Properties predicted by machine learning for materials that may not exist:

Q: What does ML-r²SCAN give for CaFe$_2$Ge$_2$O$_8$ in P$\bar{1}$?
A: The static dielectric constant is 10.

Task: estimate the ML-r2SCAN+rVV10 result for MoSbS$_4$ in P2$_1$/c.
Answer: bulk modulus 35 GPa

Q: What does ML-HSE06 + spin-orbit coupling give for the In$_{0.1875}$Ga$_{0.8125}$As$_{0.125}$Sb$_{0.875}$/GaAs$_{1-x}$Sb$_x$ (x = 0.6875) heterojunction on a (110) GaSb substrate (remark: this method failed a lab check)?
A: The hole barrier from the first layer into the second is 0.1 eV.

Q: What does ML-r2SCAN with HSE06 band edges give for Ga$_2$AsSb (110) with a Ti$_3$Pd$_5$ overlayer (remark: this method failed a lab check)?
A: The electron barrier is 0.1 eV.

Q: What does ML-r²SCAN give for BaSr$_3$Lu$_2$O$_{11}$(1 1 $\bar{1}$) in P2/c?
A: The ionization energy is 4.2 eV.

Q: What does ML-r2SCAN+rVV10 with HSE06 band edges give for the trigonal CuScS$_2$ (11$\bar{2}$0)/tetragonal TmOI (001) heterojunction (remark: 4f levels left out)?
A: The valence offset (film less substrate) is 1.7 eV.

Q: What does ML-HSE06 give for Mg$_5$SnTe$_6$(0 0 1) in P$\bar{1}$ (from the bulk band edges)?
A: The ionization energy is 4.7 eV.

Q: What does ML-r²SCAN give for Tl3Cu8S6 in C2/m?
A: The bulk modulus is 46 GPa.